Calculated results with some random noise added

| Compound | Symmetry | Case | Theory | Remark | Result |
|---|---|---|---|---|---|
| bixbyite In2O3 | - | Al_In substitution next to substitutional N on the O sublattice | approximate HSE06 | - | binding energy, neutral complex from neutral partners -0.31 eV |
| romarchite (SnO) | - | single Sn vacancy paired with In substituting for Sn at nearest-neighbour distance | approximate HSE06 | - | binding energy (positive if they attract) (Fermi level at the conduction band's bottom) -0.15 eV |
| α-quartz SiO2 | P3221 | interstitial H next to interstitial O | approximate HSE06 | - | energy released by the reaction H_i(+1) + O_i(-1) → H_i–O_i(0) 2.03 eV |
| wurtzite GaN | P63mc | complex of substitutional Al on the Ga sublattice and an extra, interstitial N atom | approximate HSE06 | - | binding energy at E_F = the valence band's top -0.21 eV |
| sphalerite ZnSe | - | In_Zn-V_Se complex | approximate HSE06 | - | charge-neutral pair binding energy 1.1 eV |
| rutile GeO2 | - | Ga substituting for Ge paired with Sb in place of one Ge atom | approximate HSE06 | - | binding energy (positive if they attract) (Ga_Ge(-1) + Sb_Ge(+1) → Ga_Ge–Sb_Ge(0)) 0.5 eV |
| rhombohedral LaAlO3 | R-3c | vacancy of La next to a vacancy of O | approximate HSE06 | - | complex binding energy, v_La(0) + v_O(+2) → v_La–v_O(+2) 0.56 eV |
| monoclinic HfO2 | P21/c | complex of Mg in place of one Hf atom and a F_i interstitial | approximate HSE06 | Mg_Hf–F_i(-1) can rearrange into a lower defect; Mg_Hf–F_i can rearrange into a lower defect; the host may rearrange around F_i(0); F_i can rearrange into a lower defect | neutral complex dissociation energy 0.63 eV |
| rock-salt MgO | - | 1NN complex of a single Mg vacancy with the Mg vacancy | approximate HSE06 | v_Mg–v_Mg(-4) may not be converged | binding energy (Fermi level at the conduction band's bottom) -1.77 eV |
| 4H-SiC | - | titanium on the silicon site beside germanium replacing a silicon atom | approximate HSE06 | - | binding energy in the neutral charge state 0.06 eV |
| wurtzite ZnO | - | Ga atom occupying a Zn site next to S replacing an O atom | approximate HSE06 | - | pair binding energy (Ga_Zn(+1) + S_O(0) → Ga_Zn–S_O(+1)) -0.2 eV |
| cubic diamond (C) | - | Sn_C-C_i complex | approximate HSE06 | Sn_C–C_i(0) may not be converged | binding energy of the pair in charge state 0 2 eV |
| cuprite Cu2O | - | Mg on Cu's site next to N on O's site | approximate HSE06 | Mg_Cu–N_O(+1) has rearranged away from the named sites | binding energy (attraction positive) for Mg_Cu(+1) + N_O(0) → Mg_Cu–N_O(+1) 0.96 eV |
| diamond cubic Si | Fd-3m | B_Si-Na_i pair | approximate HSE06 | - | neutral complex dissociation energy 1.58 eV |
| θ-Al2O3 | - | F on O's site next to a vacancy of O | approximate HSE06 | - | binding energy of the pair in charge state +3 -0.76 eV |
| zircon-type ZrSiO4 | - | H_i defect as a nearest neighbour of a vacancy left by a missing Si atom | approximate HSE06 | the host may rearrange around v_Si–H_i(+1); v_Si(0) can rearrange into a lower defect; the host may rearrange around v_Si(0); v_Si can rearrange into a lower defect | stabilization energy of the pair in v_Si(0) + H_i(+1) → v_Si–H_i(+1) 2.15 eV |
| monoclinic ZrO2 | - | nearest-neighbor pair of lanthanum replacing a zirconium atom and hafnium replacing a zirconium atom | approximate HSE06 | the host may rearrange around La_Zr(+2) | binding energy with the Fermi level at the host's own trapped hole's level -0.11 eV |
| ZB InP | - | single Mg atom replacing In immediately neighbouring substitutional Si on the In site | approximate HSE06 | - | binding energy (positive if they attract) (Fermi level at mid-gap) 0.2 eV |
| wurtzite AlN | - | Hf_Al-Y_Al complex | approximate HSE06 | - | binding energy for Hf_Al(0) + Y_Al(0) → Hf_Al–Y_Al(0) 0.38 eV |
| germanium | - | Al occupying one Ge site adjacent to the Ga_Ge substitutional defect | approximate HSE06 | - | binding energy (Fermi level at the conduction band's bottom) -0.63 eV |
| Hf0.5Zr0.5O2 in hafnia's polar orthorhombic form, with Hf and Zr in alternate (001) planes | - | nearest-neighbor pair of an oxygen atom at an interstitial site and substitutional silicon on the hafnium sublattice | approximate HSE06 | the host may rearrange around O_i(+2) | binding energy for E_F pinned at the host's own trapped hole's level 1.12 eV |
| InGaZnO4 | P2/m | one O atom in an interstitial position in the first coordination shell of one Sn atom in place of a host In atom, an ordered alloy | approximate HSE06 | - | binding energy of the +2 complex -0.56 eV |
| β-Si3N4 | - | B substituting for Si next to Mg substituting for Si | approximate HSE06 | - | charge-conserving binding energy for B_Si(0) + Mg_Si(0) → B_Si–Mg_Si(0) 0.67 eV |
| tetragonal SrTiO3 | I4/mcm | nearest-neighbor pair of a H_i interstitial and Na replacing a Sr atom | approximate HSE06 | sensitive to the host's soft mode; the perfect host can distort, which the reference lacks | E_B (neutral) 3.41 eV |